Estimates, from a fitted model

Columns: ML-estimated band gap [eV]; ML-estimated melting point T_m [K]; ML-estimated room-temperature thermal conductivity [W/(m K)]; ML-estimated Debye temperature [kelvin]; ML-estimated average volume per atom [Å³]
Ag2ZnSi3S8: 3.25 1070 0.86 270 21
Sn2SbS1.85Se0.15I3: 1.60 673 0.52 150 33
Sr0.03Ca0.97S: 4.51 2635 11.3 430 23
RbCuC4S2N5: 3.12 527 1.43 200 18.9
RbB3P2Se10: 2.49 781 1.31 170 25
SiB12O20: 7.47 1072 5.5 710 9.9
Tl2PdC4S4N4: 2.55 529 1.59 160 20
KBS1.3Te0.7: 2.66 781 1.52 190 27
Sr2Os2O7: 0.22 1760 3.45 400 12.9
Lu0.1Ho0.9VO4: 3.75 2050 7.1 420 13.2
Pb0.89Cd0.11I2: 2.45 656 0.399 100 41
Cccm CaB2Se4: 2.81 1067 2.88 250 21
C2/c NaTb0.06Er0.94O2: 5.87 2120 3.66 430 13.6
RbSm(PS3)2: 2.89 1086 0.82 210 25
Nd2Gd6Re3TeO21: 1.42 1908 2.10 360 13.7
In3Te3.6S0.4: 1.03 945 0.66 150 34